Learned estimates of DFT results:

tin (Sn) in I41/amd, tetragonal, Zr in dilute solid solution
functional: ML-r2SCAN
heat of solution from its element: 0.24 eV

MgReO3 in R3c
functional: ML-r2SCAN
bulk modulus: 208 GPa

non-crystalline Si22.4La6.7Al6.4O64.5
functional: ML-HSE06
remark: a learned potential made the glass
predicted gap with tail states: 5.72 eV

BaSrTa2O7 in Immm, orthorhombic
functional: ML-r2SCAN
static dielectric constant: 47.7

non-crystalline Sr19.2Ba14.7Ti10.7O55.4
functional: ML-r2SCAN+rVV10
remark: a learned potential made the glass
density: 4.69 g/cm³

Ag3Hg2Sc3Te8 in P-4, tetragonal, at T = 300 K
functional: ML-r2SCAN+rVV10
isotopically pure lattice thermal conductivity: 0.38 W/(m K)

In3AlP4 in P-43m, cubic, H_i center
functional: an ML model of the study of a defect (r2SCAN, against HSE06's band edges)
remark: further charges may be stable
defect's formation energy in mid-gap, under the growth that favours it: 1.81 eV

non-crystalline Si27.7La10.8O41.9N19.7
functional: ML-r2SCAN
remark: a learned potential made the glass
formation energy: -2.50 eV/atom